Surrogate-model predictions

ferroelectric orthorhombic HfO2, P-F pair (P_Hf–F_i)
functional: ML-HSE06
remark: shallow levels aren't counted
(+/0) charge transition level above the VBM: 0.99 eV

4H-SiC [P63mc], S on C's site next to interstitial Be
functional: ML-HSE06
remark: shallow levels aren't counted
(2+/+) charge transition level above the VBM: 2.31 eV

monoclinic ZrO2 [P21/c], Si-N pair (Si_Zr–N_i)
functional: estimated HSE06
remark: shallow levels aren't counted
(2-/3-) charge transition level above the VBM: 5.21 eV

wurtzite AlN, In-Re pair (In_Al–Re_Al)
functional: surrogate HSE06
remark: shallow levels aren't counted
(+/0) charge transition level above the VBM: 3.29 eV